None of the values below was calculated or measured; each is a machine-learned estimate of what the named method would yield. Some random noise has been added.

Estimated HSE06 puts the interstitial trapping energy (energy before capture minus energy after, neutral charge states throughout) for interstitial Mn trapped by the dopant-decorated vacancy BV in germanium at 4.37 eV.
[estimated r²SCAN] The interface segregation energy (referenced to the dopant inside the semiconductor, negative if the best interface site attracts it) for Al on the Si sublattice in the interfacial region of Pd2Ga/Si(110) (remark: an idealized interface) is -1.6 eV.
For reference, the estimated r²SCAN bulk-to-interface segregation energy for the As_Si substitutional defect at an interface site in the PtSi/SiGe(110) stack (remark: an idealized interface) is -1.0 eV.
Estimated HSE06 puts the binding energy of the complex (neutral pair from neutral constituents, energy released on pairing) for an Al–Fe defect pair (Al_i–Fe_i) in GaP at 1.8 eV.
Method: estimated r²SCAN; property: relaxed work of separation; structure: a film of NiAl(110) on WB(112) with F at 11.3 atoms per nm² at the interface (remark: not checked against measurements); value: about 0.8 J m-2.
Based on estimated HSE06, the pair binding energy (neutral defects, energy released on pairing) for substitutional phosphorus on the arsenic site neighboring substitutional sulfur on the arsenic site in zinc-blende gallium(III) arsenide is estimated at 0.2 eV.
